Read every value below as a machine-learned estimate of what the stated method would give, not as a calculation or measurement. Some random noise has been added.

Within the ML-estimated HSE approximation, the E_bind (positive means attraction) for neutral defects for interstitial H adjacent to a Sr-on-Si substitution in HfSiO4 (#141) takes the value 6.61 eV.
For a system consisting of a layer of Pd (001) on a substrate of rutile-type TiO$_{2}$ (110) with a sheet density of 3.9e14 C atoms per cm² sandwiched between them (remark: not checked against measurements), the ML-estimated r²SCAN interfacial work of separation (both surfaces relaxed, impurity retained by the one that binds it more strongly) is 0.73 J m⁻².
Note that the ML-estimated HSE complex binding energy (positive if bound) for neutral pair from neutral constituents for a defect pair of substitutional P and substitutional Ru (PGe–RuGe) in Ge is 1.32 eV.
The binding energy (positive if they attract) (between neutral defects) for Au on Ti's site next to interstitial Pt in anatase TiO2 (I41/amd), according to ML-estimated HSE, is 3.31 eV.
The E_bind (neutral pair from neutral constituents, isolated defects minus complex) obtained with ML-estimated HSE for a complex of a N monovacancy and a substitutional Br impurity at the N site (V_N–Br_N) in β-N4Si3 (P6_3/m, hexagonal) is about 2.55 eV.
With ML-estimated HSE, the binding energy E_b (neutral defects, energy cost of separating the pair) for a N interstitial neighboring a Sc interstitial in rutile SnO2 (P42/mnm) is 3.4 eV.
We consider the Nb–Cl complex (Nb_Ga–Cl_Sb) in gallium antimonide-I, for which the ML-estimated HSE binding energy (positive if they attract) (between neutral defects) is 1.0 eV.
The ML-estimated HSE number for the binding energy for neutral defects (energy released on pairing) of tin on the germanium site neighboring cobalt on the germanium site in quartz-type germanium dioxide is about 0.9 eV.
Estimated binding energy for neutral pair from neutral constituents (positive means attraction) for a pair made of a substitutional N impurity at the O site and an interstitial Hf atom in zircon (ZrSiO₄) (ML-estimated HSE): 6.0 eV.
The binding energy Eb (neutral pair from neutral constituents, energy cost of separating the pair) that ML-estimated HSE assigns to Nb_Ge–Tiᵢ in α-germanium is 1.77 eV.
Applied to the Hf_i defect bound to a vacancy whose nearest neighbours include two As in diamond-cubic germanium, ML-estimated HSE gives the interstitial binding energy (relative to the existing neutral cluster and a distant neutral interstitial, positive if bound) as about 2.93 eV.
